Machine-learning estimates, not calculations

β-gallium(III) oxide, substitutional niobium impurity at the gallium site paired with a carbon interstitial defect
functional: ML-estimated hybrid DFT (HSE06)
association energy for Nb_Ga•• + C_i• ⇌ (Nb_Ga-C_i)••• (energy released on pairing): -0.79 eV

wurtzite GaN (P63mc), Sr on Ga's site next to Zn on Ga's site
functional: ML-predicted hybrid DFT (HSE06)
association energy for Sr_Ga′ + Zn_Ga′ ⇌ (Sr_Ga-Zn_Ga)′′ (energy released on pairing): -0.41 eV

BN (F-43m), F on N's site next to Sc on B's site
functional: surrogate hybrid DFT (HSE06)
association energy for Fermi level in the middle of the gap (energy released on pairing): 1.26 eV

baddeleyite (zirconium dioxide), substitutional iron impurity at the zirconium site paired with a substitutional gallium impurity at the zirconium site
functional: ML-estimated hybrid DFT (HSE06)
association energy for Fe_Zr• + Ga_Zr• ⇌ (Fe_Zr-Ga_Zr)•• (energy released on pairing): 0.32 eV

zincblende gallium arsenide, substitutional silicon impurity at the gallium site paired with a substitutional tantalum impurity at the gallium site
functional: ML-predicted hybrid DFT (HSE06)
association energy for Si_Ga• + Ta_Ga• ⇌ (Si_Ga-Ta_Ga)•• (energy released on pairing): -0.24 eV

rhombohedral LaAlO3 (R-3c), B on La's site next to W on Al's site
functional: ML-predicted hybrid DFT (HSE06)
association energy for B_La× + W_Al• ⇌ (B_La-W_Al)• (energy released on pairing): 0.86 eV

beta-silicon nitride (#176), lithium interstitial defect paired with a sodium interstitial defect
functional: ML-hybrid DFT (HSE06)
association energy for neutral pair from neutral constituents (energy released on pairing): 2.52 eV

monoclinic hafnia, substitutional potassium impurity at the hafnium site paired with a substitutional tantalum impurity at the hafnium site
functional: ML-estimated hybrid DFT (HSE06)
association energy for K_Hf′′′ + Ta_Hf× ⇌ (K_Hf-Ta_Hf)′′′ (energy released on pairing): 0.25 eV